{"compound": "In0.5625Ga0.4375As/GaAs on InP(110)", "method": "ML-HSE06 with spin–orbit coupling", "remark": "this method failed a lab check", "conduction band offset (GaAs relative to In0.5625Ga0.4375As) [eV]": 0.04}